Compound	Symmetry	Theory	Lowest plasma frequency ω_p [eV]
Ag6AsSb	P4/mmm, #123	ML-DFT (r2SCAN)	5.1
TiTaMg2	P4/mmm, #123	ML-DFT (r2SCAN)	2.9
CrMnP	P-62m, #189	ML-DFT (r2SCAN)	1.5
BaNiAs	Pnma	ML-r²SCAN+rVV10	1.0
Y2Mo3CuP4	P-4m2, #115	ML-DFT (r2SCAN)	2.1
Y5FePt2	Pbam, #55	ML-DFT (r2SCAN)	1.7
Ca2Ga7O	P-4m2	ML-DFT (r2SCAN)	1.8
SrSn6Au6	Immm, #71	ML-DFT (r2SCAN)	4.1